Surrogate-model predictions for materials that may not exist (not simulated directly):

[ML-RPBE] GeSi4Tb2Y (1 1 1) [Amm2]: nitrogen adsorption energy calculated with the RPBE functional = -0.57 eV
[ML-DFT-r2SCAN] OPu3Si (1 3 1) [Cmcm]: ΔE_H* (r2SCAN) = -0.86 eV
[ML-RPBE] GaIrMgPd (1 1 0) [Pmmm]: oxygen adsorption energy calculated with the RPBE functional = 0.37 eV
[ML-RPBE] Cl6InNaU (0001) [P-1]: hydrogen adsorption energy calculated with the RPBE functional = 0.72 eV
[an ML model of the study of adsorption in HSE06+D4 (starting from r²SCAN's structures)] GeHoRh (2 0 1) [Pnma]: energy of adsorption of sulfur from D4-corrected HSE06 = -2.61 eV
[ML-DFT-r2SCAN] Ca2Cu3Ir (10-11) [R-3m]: ΔE_O* (r2SCAN) = -0.98 eV
[an ML model of the study of adsorption in HSE06+D4 (starting from r²SCAN's structures)] NiSn7 (1 0 0) [Pmma]: energy of adsorption of hydrogen from D4-corrected HSE06 = 0.19 eV
[ML-BEEF-vdW, on RPBE's structures] GaNb3Si (2 0 1) [Cmmm]: BEEF-vdW oxygen adsorption energy E_ads = -2.29 eV
[ML-RPBE] As3B15Hf2N13 (0 0 1) [I4mm]: nitrogen adsorption energy calculated with the RPBE functional = 1.29 eV
[an ML model of the study of adsorption in HSE06 (starting from r²SCAN's structures)] Mn5Se2 (1 0 -1) [C2]: OH adsorption energy (HSE06) = -0.53 eV
[ML-RPBE] VReSi4 [C2/m], (010) surface: RPBE adsorption energy of CO = -1.62 eV
[ML-DFT-r2SCAN] Pd20Si6Zn3 (1 1 1) [Fm-3m]: ΔE_H* (r2SCAN) = -0.34 eV
[an ML model of the study of adsorption in HSE06+D4 (starting from r²SCAN's structures)] Cu3LiO6 (0001) [P6_3/m]: energy of adsorption of sulfur from D4-corrected HSE06 = 0.57 eV
[ML-DFT-r2SCAN] NRuY3 (0 1 0) [Cmcm]: ΔE_H* (r2SCAN) = -1.05 eV
[an ML model of the study of adsorption in HSE06+D4 (starting from r²SCAN's structures)] GeHfNi (2 1 0) [F-43m]: energy of adsorption of oxygen from D4-corrected HSE06 = -2.14 eV
[ML-RPBE] Ba2ErSbO6 [Fm-3m], (110) surface: hydrogen adsorption energy calculated with the RPBE functional = -0.72 eV
[an ML model of the study of adsorption in HSE06 (starting from r²SCAN's structures)] Cu4GaMo (1 1 -2) [C2/m]: DFT-HSE06 adsorption energy of atomic hydrogen = -0.74 eV
[ML-RPBE] AlAu2Mg8 (1 1 0) [Imm2]: carbon adsorption energy calculated with the RPBE functional = 3.16 eV
[ML-RPBE] CaFeGe2Ir (1 0 1) [I-4m2]: nitrogen adsorption energy calculated with the RPBE functional = 0.13 eV
[ML-RPBE] La2SnTe (0 0 1) [I4_1/amd]: hydrogen adsorption energy calculated with the RPBE functional = 0.18 eV
[an ML model of the study of adsorption in HSE06+D4 (starting from r²SCAN's structures)] BrHOSr (1 1 0) [C2/m]: energy of adsorption of hydrogen from D4-corrected HSE06 = 1.62 eV
[ML-RPBE] B2C2Ca (2 0 1) [P4/mbm]: hydrogen adsorption energy calculated with the RPBE functional = -0.69 eV
[ML-RPBE] GeIn5Mg8Pt5 (1 3 0) [C222_1]: hydrogen adsorption energy calculated with the RPBE functional = -0.25 eV
[ML-RPBE] Al5GeV2 (1 1 0) [Cmmm]: RPBE adsorption energy of OH = -0.94 eV